formula  symmetry  theory  result
hexagonal Ga2CaAs2S  No. 186  ML-r²SCANh  optical dielectric constant 8.00
monoclinic Ca3TeSe2  No. 9  ML-r²SCAN and r²SCAN+rVV10  optical dielectric constant 3.93
monoclinic LaSb3S6  No. 11  ML-hybrid DFT (HSE06)  optical dielectric constant 8.5
monoclinic AgCdMg3LuS6  No. 4  ML-DFT (r2SCAN)  electronic dielectric permittivity εel (r2SCAN meta-GGA) 4.89
Hg2CaB6O12  R-3c  ML-DFT (r2SCAN)  optical dielectric constant 3.03
triclinic Be6SiO8  No. 2  ML-DFT (r2SCAN)  optical dielectric constant 2.86
tetragonal CuMgO2  No. 131  ML-PBEsol+U  optical dielectric constant 5.36
rhombohedral ZrPbF6  No. 148  ML-hybrid DFT (HSE06)  optical dielectric constant 2.41